These calculated values have been blurred a little, so none is exact

Q: What does approximate HSE06 hybrid DFT give for a Ga dopant on a Zr site neighboring a Ta dopant on a Zr site (Ga_Zr–Ta_Zr) in m-O2Zr?
A: The pair binding energy for Ga_Zr^-1 + Ta_Zr^0 ⇌ (Ga_Zr-Ta_Zr)^-1 (positive means attraction) is 0.03 eV.